Properties predicted by machine learning for possibly hypothetical materials:

We ran ML-r²SCAN on NdAu3B [P4mm] and found that its intraband plasma energy at the r2SCAN level is 5.2 eV.
When VRuRhZn [F-43m] is calculated with ML-r²SCAN, the ω$_p$ is 1.7 eV.
When orthorhombic SrMg$_2$Ni$_2$Pt [Cmme] is calculated with ML-r²SCAN, the ω$_p$ is 3.5 eV.
When orthorhombic NbSrGe [Pnma] is calculated with ML-r²SCAN, the ω$_p$ is 2.2 eV.
When monoclinic Hf$_2$Te$_2$Pd$_2$RhAu$_4$ [C2/m] is calculated with ML-r²SCAN, the ω$_p$ is 3.0 eV.
When monoclinic Li$_8$C$_2$N$_3$ [C2/m] is calculated with ML-r2SCAN, from the Fermi surface, the mean plasma frequency is 2.4 eV.
We ran ML-r²SCAN on tetragonal VCoRh$_6$ [P4/mmm] and found that its ω$_p$ is 5.0 eV.
We ran ML-r²SCAN on tetragonal La$_2$PtGa$_8$ [P4/mmm] and found that its ω$_p$ is 4.8 eV.
When orthorhombic Y$_2$RhPt [Amm2] is calculated with ML-r²SCAN, the ω$_p$ is 4.3 eV.
We ran ML-r²SCAN on orthorhombic NbTa$_2$B$_4$ [Immm] and found that its ω$_p$ is 5.9 eV.
We ran ML-r²SCAN on tetragonal Ba$_2$Al$_2$CrBiPd$_4$S$_3$ [P-4m2] and found that its ω$_p$ is 3.0 eV.
When Pd7InAs2Bi2 [I4/mmm] is calculated with ML-r²SCAN, the ω$_p$ is 4.6 eV.
When cubic Ti$_2$MoPb [Fm-3m] is calculated with ML-r²SCAN, the ω$_p$ is 3.5 eV.
When orthorhombic PdCoNi [Cmcm] is calculated with ML-r²SCAN, the ω$_p$ is 6.0 eV.
We ran ML-r²SCAN on Y2Nb3Ge4 [P21/c] and found that its ω$_p$ is 2.3 eV.
We ran ML-r2SCAN+rVV10 on monoclinic SiIrS$_4$ [C2/m] and found that its ω$_p$ is 2.4 eV.